Learned estimates of DFT results for materials that may not exist (not first-principles results)

GaAsSb (Sb fraction 0.25)/In$_{0.25}$Ga$_{0.75}$As$_{0.1875}$P$_{0.8125}$ heterojunction (substrate: AlP$_{0.75}$Sb$_{0.25}$(001)) by ML-HSE06+SOC (remark: this method failed a lab check) → electron barrier from the first layer into the second 0.19 eV
Si0.1875Ge0.8125/Si0.75Ge0.125Sn0.125 on Si0.25Ge0.75(001) by ML-HSE06+SOC (remark: this method failed a lab check) → electron barrier from the first layer into the second -0.36 eV
Ge/Si0.9375Sn0.0625 on Si0.25Ge0.75(001) by ML-HSE06+SOC (remark: this method failed a lab check) → electron barrier from the first layer into the second -0.60 eV
Al$_{0.875}$Ga$_{0.125}$As$_{0.6875}$P$_{0.3125}$/Zn$_{0.5}$Mg$_{0.5}$S$_{0.875}$Se$_{0.125}$ heterojunction (substrate: MgS(110)) by ML-HSE06+SOC (remark: this method failed a lab check) → electron barrier from the first layer into the second 0.04 eV
Al0.625Ga0.375As/Si0.59375Ge0.40625 on InP(001) by ML-HSE06+SOC (remark: this method failed a lab check) → electron barrier from the first layer into the second -0.63 eV
AlGaAs (Al fraction 0.0625)/In$_{0.75}$Ga$_{0.25}$As$_{0.1875}$P$_{0.8125}$ heterojunction (substrate: InP(110)) by ML-HSE06+SOC (remark: this method failed a lab check) → electron barrier from the first layer into the second 0.14 eV
InGaSb (In fraction 0.5)/InGaSb (In fraction 0.5625) heterojunction (substrate: GaSb(001)) by ML-HSE06+SOC (remark: this method failed a lab check) → electron barrier from the first layer into the second -0.03 eV
AlSb/CdMgSe (Cd fraction 0.8125) heterojunction (substrate: GaSb(001)) by ML-HSE06+SOC (remark: this method failed a lab check) → electron barrier from the first layer into the second -1.12 eV
GaAs0.25Sb0.75/In0.0625Al0.9375As0.5625P0.4375 on GaP(001) by ML-HSE06+SOC (remark: this method failed a lab check) → electron barrier from the first layer into the second -0.15 eV
In0.5625Al0.4375As0.75Sb0.25/InP on InAs(001) by ML-HSE06+SOC (remark: this method failed a lab check) → electron barrier from the first layer into the second -0.15 eV
Al$_{0.1875}$Ga$_{0.8125}$As$_{0.25}$P$_{0.75}$/AlAs heterojunction (substrate: In$_{0.375}$Al$_{0.625}$As(001)) by ML-HSE06+SOC (remark: this method failed a lab check) → electron barrier from the first layer into the second 0.13 eV
GaAsSb (Sb fraction 0.625)/InGaP (In fraction 0.375) heterojunction (substrate: GaAs(001)) by ML-HSE06+SOC (remark: this method failed a lab check) → electron barrier from the first layer into the second 0.04 eV
AlAs0.375P0.625/Hg0.375Zn0.3125Cd0.3125S on GaAs(110) by ML-HSE06+SOC (remark: this method failed a lab check) → electron barrier from the first layer into the second -0.86 eV
SiGe (Ge fraction 0.5)/Ge heterojunction (substrate: InSb(001)) by ML-HSE06+SOC (remark: this method failed a lab check) → electron barrier from the first layer into the second 0.05 eV
InP/SiGe (Ge fraction 0.90625) heterojunction (substrate: In$_{0.125}$Al$_{0.875}$As(001)) by ML-HSE06+SOC (remark: this method failed a lab check) → electron barrier from the first layer into the second 0.02 eV
In0.75Ga0.25As0.5P0.5/HgSe on GaSb(001) by ML-HSE06+SOC (remark: this method failed a lab check) → electron barrier from the first layer into the second -0.68 eV
AlAsP (P fraction 0.0625)/GaAsSb (Sb fraction 0.25) heterojunction (substrate: GaAs(001)) by ML-HSE06+SOC (remark: this method failed a lab check) → electron barrier from the first layer into the second -0.02 eV
GaAs0.3125Sb0.6875/GaAs0.6875P0.3125 on InP(001) by ML-HSE06+SOC (remark: this method failed a lab check) → electron barrier from the first layer into the second -0.21 eV
ZnS0.625Te0.375/AlP0.9375Sb0.0625 on GaAs0.5P0.5(110) by ML-HSE06+SOC (remark: this method failed a lab check) → electron barrier from the first layer into the second -0.35 eV
Ge/AlGaAs (Al fraction 0.0625) heterojunction (substrate: GaAs$_{0.8125}$P$_{0.1875}$(001)) by ML-HSE06+SOC (remark: this method failed a lab check) → electron barrier from the first layer into the second 0.01 eV
In0.25Ga0.75As/Al0.0625Ga0.9375As on GaAs0.875Sb0.125(110) by ML-HSE06+SOC (remark: this method failed a lab check) → electron barrier from the first layer into the second 0.16 eV
Hg$_{0.25}$Mg$_{0.75}$Se$_{0.75}$Te$_{0.25}$/InAlSb (In fraction 0.0625) heterojunction (substrate: InP(001)) by ML-HSE06+SOC (remark: this method failed a lab check) → electron barrier from the first layer into the second 0.60 eV
InAlN (In fraction 0.1875)/InGaN (In fraction 0.25) heterojunction (substrate: ZnO(0001)) by ML-HSE06+SOC (remark: this method failed a lab check) → electron barrier from the first layer into the second -1.00 eV
Al0.3125Ga0.6875As/In0.625Al0.375As on GaSb(001) by ML-HSE06+SOC (remark: this method failed a lab check) → electron barrier from the first layer into the second 0.01 eV
Al$_{0.5625}$Ga$_{0.4375}$As$_{0.5625}$P$_{0.4375}$/In$_{0.4375}$Al$_{0.5}$Ga$_{0.0625}$P heterojunction (substrate: AlAs$_{0.0625}$P$_{0.9375}$(001)) by ML-HSE06+SOC (remark: this method failed a lab check) → electron barrier from the first layer into the second -0.12 eV
InAsSb (Sb fraction 0.1875)/ZnCdSe (Zn fraction 0.3125) heterojunction (substrate: AlAs$_{0.3125}$Sb$_{0.6875}$(110)) by ML-HSE06+SOC (remark: this method failed a lab check) → electron barrier from the first layer into the second 0.22 eV
ZnTe/Al0.25Ga0.75As on GaAs(001) by ML-HSE06+SOC (remark: this method failed a lab check) → electron barrier from the first layer into the second -0.47 eV
AlAs0.75Sb0.25/In0.125Al0.625Ga0.25Sb on InP(110) by ML-HSE06+SOC (remark: this method failed a lab check) → electron barrier from the first layer into the second -0.06 eV
InAlP (In fraction 0.0625)/InGaAs (In fraction 0.1875) heterojunction (substrate: GaAs(110)) by ML-HSE06+SOC (remark: this method failed a lab check) → electron barrier from the first layer into the second -0.03 eV
SiSn (Sn fraction 0.125)/SiGe (Ge fraction 0.65625) heterojunction (substrate: Si$_{0.25}$Ge$_{0.75}$(001)) by ML-HSE06+SOC (remark: this method failed a lab check) → electron barrier from the first layer into the second 0.32 eV
In$_{0.25}$Ga$_{0.75}$As$_{0.4375}$P$_{0.5625}$/AlAsSb (Sb fraction 0.0625) heterojunction (substrate: GaAs(001)) by ML-HSE06+SOC (remark: this method failed a lab check) → electron barrier from the first layer into the second 0.00 eV
InAlAs (In fraction 0.1875)/ZnSSe (Se fraction 0.5) heterojunction (substrate: GaAs(110)) by ML-HSE06+SOC (remark: this method failed a lab check) → electron barrier from the first layer into the second -0.18 eV